Estimated by a model fitted to DFT

Re (0001) in contact with Sc-terminated aluminium diboride-type ScB2 (0001)
functional: estimated r2SCAN+rVV10
remark: this method has passed no lab check, and failed one on pairs that react
work of separation: 4.11 J/m²

TiSe2 (0001) [P-3m1]/SrMg2N2 (0001) [P-3m1]
functional: estimated r2SCAN+rVV10
remark: this method failed a lab check: work of separation
work of separation: 0.89 J/m²

CuAu (001) [P4/mmm]/BAs (100) [F-43m]
functional: estimated r2SCAN+rVV10
remark: this method failed a lab check: work of separation
work of separation: 2.49 J/m²

LaMg (110) [Pm-3m]/LaRh2 (110) [Fd-3m]
functional: estimated r2SCAN+rVV10
work of separation: 2.93 J/m²

Co (0001) [P63/mmc]/Ag (100) [Fm-3m]
functional: estimated r2SCAN+rVV10
work of separation: 2.71 J/m²

Fm-3m Pd(110) on Fm-3m Rh2P(110)
functional: estimated r2SCAN+rVV10
work of separation: 3.82 J/m²

K(110) on ZnO(10−10) (wurtzite structure)
functional: estimated r2SCAN+rVV10
remark: this method failed a lab check: a work of adhesion's change between two substrates
work of separation: 0.78 J/m²

Hf5Si3 (10-11) [P63/mcm]/K2Te (110) [Fm-3m]
functional: estimated r2SCAN+rVV10
remark: this method failed a lab check: work of separation
work of separation: 0.98 J/m²

Mo(110) on Ti-ended Ti2AlC(0001) (211 MAX structure)
functional: estimated r2SCAN+rVV10
remark: this method has passed no lab check, and failed one on pairs that react
work of separation: 5.36 J/m²

Fm-3m HfN(100) on P42/mnm ZnSb2O6(100)
functional: estimated r2SCAN+rVV10
remark: this method failed a lab check: work of separation
work of separation: 3.57 J/m²

NbAu2 (10-10) [P6/mmm]/Sc5Ge3 (0001) [P63/mcm]
functional: estimated r2SCAN+rVV10
work of separation: 3.52 J/m²

P63/mmc WB2(0001) on P63/m Ba4Ta2O9(0001)
functional: estimated r2SCAN+rVV10
remark: this method failed a lab check: work of separation
work of separation: 0.59 J/m²

Zr (0001) [P63/mmc]/Ta5B6 (010) [Cmmm]
functional: estimated r2SCAN+rVV10
work of separation: 5.32 J/m²

Ni(001) on CaTiO3(001) (orthorhombic perovskite structure)
functional: estimated r2SCAN+rVV10
remark: this method failed a lab check: a work of adhesion's change between two substrates
work of separation: 1.6 J/m²

PrCd (111) [Pm-3m]/LaRh2 (111) [Fd-3m]
functional: estimated r2SCAN+rVV10
work of separation: 3.19 J/m²

I4/mcm Co2B(211) on Im-3m Mo(110)
functional: estimated r2SCAN+rVV10
work of separation: 5.18 J/m²

Fddd TiGe2(010) on Fm-3m Cs2TeBr6(111)
functional: estimated r2SCAN+rVV10
remark: this method failed a lab check: work of separation
work of separation: 0.45 J/m²

P63/mmc Ti2GaN(0001) on Fm-3m CaF2(111)
functional: estimated r2SCAN+rVV10
remark: this method failed a lab check: work of separation
work of separation: 0.81 J/m²

LaSeF (0001) [P63/mmc]/GeAsSe (001) [Pnna]
functional: estimated r2SCAN+rVV10
work of separation: 0.27 J/m²

KO (110) [Cmce]/YOF (01-12) [R-3m]
functional: estimated r2SCAN+rVV10
work of separation: 0.65 J/m²

LaCu2 (0001) [P6/mmm]/Ti3Al (0001) [P63/mmc]
functional: estimated r2SCAN+rVV10
work of separation: 3.42 J/m²

WC (10-10) [P-6m2]/CuNbO3 (110) [C2/m]
functional: estimated r2SCAN+rVV10
remark: this method failed a lab check: work of separation
work of separation: 1.57 J/m²

FePt (001) [P4/mmm]/RuSe2 (100) [Pa-3]
functional: estimated r2SCAN+rVV10
remark: this method failed a lab check: work of separation
work of separation: 2.44 J/m²

Tb2O2Te (101) [I4/mmm]/Sr4As2O (101) [I4/mmm]
functional: estimated r2SCAN+rVV10
work of separation: 0.95 J/m²

Ti2GaC (0001) [P63/mmc]/YbIn (111) [Pm-3m]
functional: estimated r2SCAN+rVV10
work of separation: 3.02 J/m²

Bi2Ir2O7 (111) [Fd-3m]/YIr2 (100) [Fd-3m]
functional: estimated r2SCAN+rVV10
work of separation: 2.85 J/m²

Mo2C (101) [Pbcn]/NbO (110) [Pm-3m]
functional: estimated r2SCAN+rVV10
work of separation: 3.74 J/m²

Pnma PtSi(011) on I41/a BaMoO4(101)
functional: estimated r2SCAN+rVV10
remark: this method failed a lab check: work of separation
work of separation: 0.83 J/m²

F-43m GaN(100) on Fm-3m KCl(100)
functional: estimated r2SCAN+rVV10
work of separation: 1.07 J/m²

AgGaSe2 (101) [I-42d]/KTbS2 (0001) [R-3m]
functional: estimated r2SCAN+rVV10
work of separation: 0.28 J/m²

KZnF3 (100) [Pm-3m]/PbSe (100) [Fm-3m]
functional: estimated r2SCAN+rVV10
work of separation: 0.47 J/m²

PaN (111) [Fm-3m]/TaRu (101) [P4/mmm]
functional: estimated r2SCAN+rVV10
work of separation: 4.12 J/m²